Predictions of a model fitted to DFT for known or invented materials.

Q: What does ML-r2SCAN+rVV10 give for amorphous 76.6Al2O3–10.3P2O5–13.1CaO (mol%) (remark: a learned potential made the glass)?
A: The gravimetric density is 3.0 g cm⁻³.

Task: estimate the ML-r2SCAN+rVV10 result for amorphous 28.2La2O3–44.9HfO2–26.9TiO2 (mol%) (remark: a learned potential made the glass).
Answer: gravimetric density 6.9 g cm⁻³

Q: What does ML-r2SCAN+rVV10 give for amorphous 34.7Nb2O5–26.6La2O3–22.6ZrO2–16.1TiO2 (mol%) (remark: a learned potential made the glass)?
A: The gravimetric density is 5.3 g cm⁻³.

Task: estimate the ML-r2SCAN result for Ta57Mg43 amorphous alloy (remark: a learned potential made the glass).
Answer: gravimetric density 9.6 g cm⁻³